Properties predicted by machine learning for real and hypothetical materials (not simulated directly)

Cs3Ge2Br4Cl3 in Imm2 was studied in ML-r²SCAN+rVV10, where its mh equals 0.176 m0. Within ML-r2SCAN, Al7Cd7Sn2As7Se8S in C2/c is found to have a mh of 0.88 m0. Within ML-r2SCAN, Sb2O5 in C2/m is found to have a mh of 3.7 m0. K4LaGd2BiTe4S4 in P2/m was studied in ML-r²SCAN+rVV10, where its mh equals 0.88 m0. Within ML-r²SCAN+rVV10, C8H11BrCoIr3O5P in C2/m is found to have a mh of 8.0 m0. K3Sc(PO4)2 in P-3m1 was studied in ML-r2SCAN, where its mh equals 4.2 m0. Ba2CuSeO6 in C2/m was studied in ML-r2SCAN, where its mh equals 4.6 m0. Sb4O7F5 in P1 was studied in ML-r²SCAN+U, where its mh equals 5.5 m0. Within ML-r²SCAN+U, MgMn6O12 in Cc is found to have a mh of 9.8 m0. Cs8SbAs3Br4 in P-1 was studied in ML-r²SCAN+rVV10, where its mh equals 6.1 m0. SnGeS2 in Pmn21 was studied in ML-r²SCAN+rVV10, where its mh equals 0.48 m0. Within ML-r²SCAN+U, LiTiV2O7 in P21 is found to have a mh of 10.0 m0. Within ML-r²SCAN+rVV10, TlBa2YS5 in Cmc21 is found to have a mh of 1.33 m0. Within ML-r2SCAN, CsH3P2O6 in P-1 is found to have a mh of 15.0 m0. Ca3Bi2 in P-3m1 was studied in ML-r2SCAN, where its mh equals 0.289 m0. MgCrF7 in Imma was studied in ML-r²SCAN+U+rVV10, where its mh equals 10.5 m0. Within ML-r2SCAN, Cs2BaNb2O7 in C2/m is found to have a mh of 3.7 m0. Within ML-r2SCAN, CsKHfO3 in C2/c is found to have a mh of 3.5 m0. Cs4U2V2O13 in Pmmn was studied in ML-r2SCAN, where its mh equals 5.9 m0. Within ML-r2SCAN, CaMg15SnSi7O32 in Cm is found to have a mh of 10.7 m0. BaCa2Sn6Ge3Te12 in P-1 was studied in ML-r²SCAN+rVV10, where its mh equals 0.251 m0. Li2CaUF8 in I-4 was studied in ML-r²SCAN+U, where its mh equals 47 m0. Within ML-r²SCAN+rVV10, TlNb6Cl19 in Pmma is found to have a mh of 5.3 m0. Within ML-r²SCAN+rVV10, SnH5Pb9N3O10 in P-3m1 is found to have a mh of 3.23 m0. Within ML-r²SCAN+rVV10, Ge10H18CdO9 in C2/c is found to have a mh of 4.4 m0. Within ML-r²SCAN+rVV10, C30H26F8S2 in P-1 is found to have a mh of 6.8 m0. Al2TeS2 in Cc was studied in ML-r²SCAN+rVV10, where its mh equals 1.53 m0. C6H7N3OS in P-1 was studied in ML-r²SCAN+rVV10, where its mh equals 6.6 m0. Within ML-HSE06 with spin-orbit coupling where it matters, averaged at 300 K, over all directions, MgSn2O5 in Cmcm is found to have a HSE06 mean hole effective mass mh* of 1.80 m0. Within ML-r²SCAN+rVV10, P24H24K10O2Pd in P-1 is found to have a mh of 9.7 m0. Within ML-r2SCAN, BaSrAlZnSb3O10 in F-43m is found to have a mh of 1.32 m0. Within ML-r²SCAN+rVV10, RbInBr2 in R-3m is found to have a mh of 2.44 m0.